In place of calculations or measurements, all entries below give a machine-learned model's estimate of what the named method would yield. Some random noise has been added.

The short answer is that the estimated HSE06 pairing energy (isolated neutral defects minus neutral pair, positive if bound) for Sb on the Zr sublattice directly beside a single H interstitial in ZrO2 is 1.0 eV.
Turning to the Mn_i defect next to W on a host lattice site in germanium, the estimated HSE06 pair dissociation energy (energy needed to split the neutral pair into isolated neutral defects) amounts to 2.3 eV.
The pair dissociation energy (energy needed to split the neutral pair into isolated neutral defects) for the nearest-neighbour configuration of the Sc-on-Al substitution and the C-on-N substitution in AlN (P63mc), according to estimated HSE06, is about 0.2 eV.
With the estimated HSE06 functional, the capture energy (drop in energy on adding one neutral interstitial to the neutral cluster) for Ge containing the Ti_i defect attached to a single Bi4V defect works out to 0.8 eV.
In this work, the association energy (energy released on pairing, with all species neutral) for a single Ni atom replacing Si and the P_O substitutional defect in adjacent positions in the zircon, ZrSiO4 lattice at the estimated HSE06 level is 3.6 eV.
In estimated HSE06, the neutral-state binding energy associated with a defect pair in Si with substitutional Cu on the Si site next to the W interstitial is 2.0 eV.
Question: For In(101) on ZrO2(210) (polar orthorhombic hafnia structure) with 2.6 atoms of S per square nanometre where the two meet (remark: this method failed a lab check: a work of adhesion's change between two substrates), what is the relaxed separation energy per unit area in estimated r2SCAN+rVV10? Answer: 0.9 J/m².
Turning to Ge at a site normally held by Si placed at the V4As3-on-Si(111) interface (remark: an idealized interface), the estimated r2SCAN segregation energy per atom (most stable interface position minus a position inside the semiconductor) amounts to -0.1 eV.
Entry for a substitutional P atom at the plane of contact between IrO2 and Si(110) (remark: an idealized interface): estimated r2SCAN dopant segregation energy (positive if the dopant prefers the semiconductor interior to every interface site) = -0.8 eV.
For the complex formed when an interstitial Li atom joins the Bi3V complex in silicon, estimated HSE06 gives the trap binding energy (last interstitial only, all species neutral, positive if trapped) as 1.1 eV.
Evaluating the defect-defect binding energy for a defect pair in Sc2O3 (Ia-3) with a single Zn interstitial next to a single Ag interstitial (remark: all defects neutral) with estimated HSE06 gives -0.4 eV.
The predicted association energy (energy released on pairing, with all species neutral) for Zn substituting for W and the Si_S substitutional defect on neighbouring sites in bulk 2H-WS2, using estimated HSE06, is about 1.3 eV.
For reference, the estimated r2SCAN relaxed interfacial work of separation for Ru(0001) on In2O3(0001) (corundum structure) with an amount of Cl equivalent to 3/4 ML trapped beneath the film (remark: not checked against measurements) is 0.04 J/m².
When interstitial Co and the Au_i defect on neighbouring sites in β-Ga2O3 is treated with estimated HSE06, the neutral-pair binding energy (positive when the pair is more stable than its separate neutral parts) is 1.3 eV.
The estimated r2SCAN data give the segregation energy (final minus initial energy as the dopant leaves the semiconductor interior for the best interface site) for an interface between NiZn and Si(001) containing the Ga_Si substitutional defect (remark: an idealized interface) as -1.3 eV.
In this work, the relaxed interfacial work of separation for the interface between Pt3Sn(111) and AlF3(01-12) (rhombohedral trifluoride structure) containing N at a coverage of 1/3 ML (remark: not checked against measurements) at the estimated r2SCAN level is about 0.3 J/m2.
